Estimates, from a fitted model

For each compound: ML-estimated formation energy [eV/at.]; ML-estimated characteristic Debye temperature [kelvins]; ML-estimated volume per atom [Å³]; ML-estimated polycrystalline shear modulus [GPa]
Li2Si9 = -0.08 560 18.51 48.8
Cu4Re2S3O20 = -1.36 310 12.74 24.3
GaH2 = 0.05 250 13.84 9.5
ZrGeCo2 = -0.60 390 13.71 80
Na2TeCl6 = -1.28 180 27.2 7.2
Nb2O3 = -2.56 500 12.10 88
FeSe2H = -0.29 210 19.19 12.8
Mg6S5Se0.98O0.02 = -1.71 490 18.17 49.0
Ag2CdO2 = -0.62 200 14.94 20.9
Ag2SnFeO4 = -1.17 280 13.74 31.6
Cs2PdBr4 = -1.44 110 41.8 5.1
AgHCl2 = -0.65 140 20.0 4.93
Sr3N2 = -0.70 290 22.8 27.1
NaGaCl4 = -1.65 180 27.2 5.7
Cs2W2O7 [P21/c] = -2.31 220 17.33 22.0
RhAu = 0.12 250 15.26 58